Machine-learning estimates, not calculations

formula & theory & work of separation [J/m²] \\
\hline
rhombohedral RbHoSe₂(101̄4)/rhombohedral LaCuO₂(112̄0) & ML-predicted r2SCAN+rVV10 & 0.63 \\